Estimates for ideal, clean interfaces

HfSi2(001)/triclinic HfZrO4(001) [baddeleyite (001)] interface by ML-r2SCAN+rVV10 (remark: this method failed a lab check: work of separation) => work of separation 1.7 J/m^2
P63mc CdSe(11-20) on Fm-3m LiH(100) by ML-r2SCAN+rVV10 => work of separation 0.3 J/m^2
BaCu2Se2(001)/RbHoO2(10-14) interface by ML-r2SCAN+rVV10 => work of separation 0.9 J/m^2
FeNi3(111)/Pt2B(10-10) interface by ML-r2SCAN+rVV10 => work of separation 4 J/m^2
TaRu(101)/PtS2(0001) interface by ML-r2SCAN+rVV10 (remark: this method failed a lab check: work of separation) => work of separation 2.2 J/m^2
TiAl3(101)/CoGe(110) interface by ML-r2SCAN+rVV10 => work of separation 3.8 J/m^2
KSnAs(10-10)/MgAl2C2(0001) interface by ML-r2SCAN+rVV10 => work of separation 0.6 J/m^2
HfSiS(001)/Mo3Te4(10-11) interface by ML-r2SCAN+rVV10 => work of separation 0.5 J/m^2